Estimates from a network trained on simulations for real and hypothetical materials (not calculations)

ML-DFT (r2SCAN) gives Ta2Co2AlSb (I-42d) a maximum longitudinal piezoelectric coefficient d33* of 4.3 pC/N. ML-DFT (r2SCAN) gives Zn2AlSbO6 (R3) a maximum longitudinal piezoelectric coefficient d33* of 2.4 pC/N. ML-DFT (r2SCAN) gives MgZn2MoO6 (R3) a maximum longitudinal piezoelectric coefficient d33* of 13.3 pC/N. ML-r2SCAN+U+rVV10 and HSE06 gives Zr2OF8 (P1) a maximum longitudinal piezoelectric coefficient d33* of 7.1 pC/N. ML-DFT (r2SCAN) predicts that strontium chlorate (Sr(ClO3)2) (Fdd2) has a maximum longitudinal piezoelectric coefficient d33* of 4.3 pC/N. ML-r2SCAN+U and HSE06 predicts that BaCrF5 (P212121) has a maximum longitudinal piezoelectric coefficient d33* of 0.6 pC/N. ML-r2SCAN and HSE06 predicts that barium zinc orthosilicate (BaZnSiO4) (Pna2_1) has a maximum longitudinal piezoelectric coefficient d33* of 5.8 pC/N. ML-r2SCAN+rVV10 and PBEsol+U predicts that NdInGeSe2O2 (C2) has a maximum longitudinal piezoelectric coefficient d33* of 9.9 pC/N.